# Machine-learning estimates for possibly hypothetical materials (not simulated directly)

ML-r²SCAN+rVV10 shifted to the HSE06 gap run on GeTe4Se3O (P2/c) finished: direct absorption at 589 nm = 33.4 per μm
ML-r²SCAN+rVV10 shifted to the HSE06 gap run on RbPbPuCl6 (P-31c) finished: direct absorption at 589 nm = 0.0 per μm
ML-r²SCAN+rVV10 shifted to the HSE06 gap run on NaNbCl6 (R-3) finished: direct absorption at 589 nm = 0.0 per μm
ML-r²SCAN+rVV10 shifted to the HSE06 gap run on K2ZnSbH (P21/m) finished: direct absorption at 589 nm = 0.0 per μm
ML-r²SCAN+rVV10 shifted to the HSE06 gap run on ZrTc2Se2S4 (P-6m2) finished: direct absorption at 589 nm = 13.4 per μm
ML-r²SCAN+U shifted to the HSE06 gap run on Ba7Mn6Zn2Bi4O27 (P1) finished: direct absorption at 589 nm = 0.0 per μm
ML-r²SCAN+rVV10 shifted to the HSE06 gap run on C14H14Cl2O6Ti (C2/c) finished: direct absorption at 589 nm = 0.0 per μm
ML-r²SCAN shifted to the HSE06 gap run on CuGeTe3O12 (P2) finished: direct absorption at 589 nm = 0.0 per μm
ML-r²SCAN shifted to the HSE06 gap run on Na2BaP2O7 (P42/mnm) finished: direct absorption at 589 nm = 0.0 per μm
ML-r²SCAN shifted to the HSE06 gap run on Li3Zn2NbO6 (Fddd) finished: direct absorption at 589 nm = 0.0 per μm
ML-r²SCAN shifted to the HSE06 gap run on YTl3S3 (P-31m) finished: direct absorption at 589 nm = 0.2 per μm
ML-r²SCAN shifted to the HSE06 gap run on MgInAlSiO6 (P21) finished: direct absorption at 589 nm = 0.0 per μm